ML-r2SCAN gives MnPb₂O₄ [#135] (temperature: 300 K) a phonon thermal conductivity of the isotopically pure crystal of 3.02 W/mK.

ML-r2SCAN+U gives MgNi2Sb6O18 [C2/c] (at 300 K) a phonon thermal conductivity of the isotopically pure crystal of 15.6 W/mK.

ML-r2SCAN predicts that GaB₂₆As₂₇ [#119] has a directionally averaged lattice thermal conductivity κl at room temperature for a monoisotopic composition (Peierls–Boltzmann equation, r2SCAN) of 176 W/mK.

ML-r2SCAN+rVV10 predicts that KYSiS4 [P21] (at 300 K) has a phonon thermal conductivity of the isotopically pure crystal of 1.12 W/mK.